Estimates, from a fitted model

# ML-estimated Debye temperature [K]
PbCu = 176
Mn3.49Ge0.51 = 416
orthorhombic MoGd$_{2}$ (Pnnm) = 191
NiAsRu = 333
Tb$_{2}$Ru$_{2}$O$_{7}$ = 475
CaPdSi3 = 383
Ga2GeO = 333
V$_{0.3}$Nb$_{0.7}$ = 288
Rh$_{2}$GeNb = 273
Cd$_{0.97}$Ba$_{0.03}$Te = 155
LaAl$_{4}$B$_{2}$Rh = 481
Li$_{0.7}$Ag$_{0.3}$InSe$_{2}$ = 204
MnSnPt$_{2}$ = 203
Al6Fe5 = 553
Au$_{0.5}$Pd$_{0.5}$Te$_{2}$ = 185
NbV$_{5}$ = 342
Eu$_{5}$TiInCu$_{2}$Pb$_{3}$ = 182
Ba4Gd2ZrTa2O14 = 392
Hf$_{0.15}$Os$_{0.85}$B$_{2}$ = 550
Na$_{4}$SrNi$_{2}$HgP$_{4}$ = 267
Au2PtNiO4 = 275
SrSn$_{3}$Pt = 199
CaNbP = 354
Co17O15 = 504
KSiNO = 540
SnSb1.4Bi0.6Te4 = 163
NdH₅O₃ = 381
LaAl0.1Ni4.9 = 365
Lu$_{2}$Mn$_{3}$Si$_{5}$ = 454
F$_{2}$ = 157
hexagonal Tm$_{0.9}$Ni$_{0.36}$Cu$_{5.64}$Ge$_{6}$ (P6/mmm) = 349
Ta0.99Zr0.01 = 253